ML-r2SCAN with HSE06's shift predicts that amorphous Si52B21Te16Zr11 oxynitride with 77% N (remark: a learned potential made the glass; this method failed a lab check) has a refractive index (633 nm) of 2.148.
ML-r2SCAN shifted to the HSE06 gap gives F$_6$GaK$_2$Na (Fm$\bar{3}$m) a photovoltaic efficiency limit of a 0.5 μm film from direct optical transitions of 0.0 %.
ML-r²SCAN predicts that Zr2Ni2Au (P4/mbm) has an ε$_2$^inter(2 eV) of 18.7.
ML-r²SCAN gives GaPtV$_2$ (P4/mmm) a spectral reflectance R(λ) at 450 nm of 53.0 %.